Q: What does ML-DFT-r2SCAN give for cubic AuAlCr4O8 (space group F-43m, No. 216)?
A: The vibrational free energy (298 K) is 54 meV/atom.

Q: What does ML-DFT-r2SCAN give for monoclinic BaTmCuS3 (space group P21/m, No. 11) (remark: 4f moments left out)?
A: The mean field temperature is 42 K.